# Properties predicted by machine learning for known or invented materials

compound	space group	case	functional	remark	result
Ag2O3	Fdd2	chlorine at the oxygen position (Cl_O)	ML-r2SCAN with HSE06 band edges	further charges may be stable	(1+/0) charge transition level above the VBM 1.6 eV
a-As11Sb9Ge8Se72	-	-	ML-DFT (r2SCAN)	a learned potential made the glass	static k value 12
Ni(111)–1L-Sb2Te3 interface	-	-	ML-r2SCAN+rVV10	-	unrelaxed work of separation W_sep 1.6 J/m^2
amorphous 37.9In2O3-52.4SiO2-9.7ZnO (mol%)	-	-	ML-r2SCAN+rVV10	a learned potential made the glass	elastic modulus (E) 90 GPa
Pt5CuGa6	Immm	-	ML-DFT (r2SCAN)	-	modulus of rigidity (G) 33 GPa
amorphous 28.6P2O5-57.1SiO2-14.3Al2O3 (mol%)	-	-	ML-r2SCAN+rVV10	a learned potential made the glass	energy of formation -2.7 eV/atom
LaLu0.5Ga0.5O3/BiScO3 heterojunction, pseudomorphic on PrScO3(001)	-	-	an ML model of a dielectric-dependent hybrid + spin-orbit coupling	this method failed a lab check	valence band offset of LaGa0.5Lu0.5O3 with respect to BiScO3 -0.6 eV
Li6Ga2Sn2PdS12	P2	-	ML-DFT (r2SCAN)	-	conduction-band effective mass 2.5 m₀
crystalline HfTiN2 on amorphous ZrO2	-	-	ML-DFT (r2SCAN)	a learned potential made the glass	unrelaxed work of separation 2.6 J/m^2
C6H9N5Pd	P-42m	-	ML-r2SCAN+rVV10	-	bulk elastic modulus 17 GPa
body-centered cubic Nb	-	dilute limit of S doping	ML-DFT (r2SCAN)	-	solution energy relative to the elemental solute -1.0 eV
Ba2NpMoO6	I4/m	-	ML-DFT (r2SCAN)	-	E_form -3.0 eV/atom
Co(0001) deposited on MgSiN2(010)	-	-	ML-r2SCAN+rVV10 with HSE06 band edges	-	electron Schottky barrier 2.9 eV
Nb12VFeW10(11-20)	R3m	-	ML-RPBE	-	E_ads(H) from RPBE -0.8 eV
PbV2O7	P2/m	-	ML-r2SCAN+U	-	m_h* 4 m₀
Mo3Sn on amorphous HfO2	-	-	ML-DFT (r2SCAN)	a learned potential made the glass; this method failed a lab check	metal gate effective work function 4.1 eV
amorphous Sn50Ga35In15 oxide	-	-	ML-DFT (r2SCAN)	a learned potential made the glass	static k value 14
Bi4Ti3O12	Pc	V on Ti's site	ML-r2SCAN with HSE06 band edges	further charges may be stable	(1+/0) charge transition level above the VBM 2.2 eV
body-centered cubic Rh	-	dilute limit of Hf doping	ML-DFT (r2SCAN)	-	solution energy relative to the elemental solute -2.8 eV
ReB2 on diamond(111)	-	-	ML-r2SCAN with HSE06 band edges	this method failed a lab check	electron Schottky barrier 4.3 eV
Pt7Ge(321)	Im-3m	-	ML-r2SCAN+rVV10	-	surface energy γ 1.9 J/m^2
amorphous Ge18As27Se55	-	-	ML-r2SCAN+D3	a learned potential made the glass	ΔE_f -0.1 eV/atom
tetragonal BaTiO3(110)/trigonal SiO2(10-11) junction, coincidence cell 2	-	-	ML-r2SCAN+rVV10 with HSE06 band edges	-	valence band offset of BaTiO3 with respect to SiO2 1.6 eV
Lu4CoGe8	Pmm2	-	ML-DFT (r2SCAN)	-	E_form -0.6 eV/atom
Al2Ga4Te3Se6	Cc	missing selenium atom (v_Se), at the chemical potential limit most favorable to the defect	ML-r2SCAN with HSE06 band edges	further charges may be stable	formation energy for E_F in the middle of the band gap 1.4 eV
amorphous SiO2/HfO2 with an oxide layer of 50% Sn and 50% Bi	-	-	ML-DFT (r2SCAN)	a learned potential made the glass; this method failed a lab check; the HfO2 is largely crystalline	threshold voltage shift -0.38 V
Ba7CaCr8F40	P1	-	ML-r2SCAN+U	-	conduction-band effective mass 20 m₀
Zr6RhCu5	Cmmm	-	ML-DFT (r2SCAN)	-	modulus of rigidity (G) 35 GPa
CsGaTiO4	Cm	-	ML-hybrid DFT (HSE06)	-	predicted bandgap energy 5.9 eV
ZnSe(110) contacted by NiP	-	-	ML-DFT (r2SCAN)	-	specific interface energy γ_i 1.4 J/m^2
Sr3BeTe4	I-42m	-	ML-DFT (r2SCAN)	-	high-frequency dielectric constant ε_∞ (r2SCAN) 5.5
LuP12F12	C2/c	-	ML-DFT (r2SCAN)	-	conduction-band effective mass 3 m₀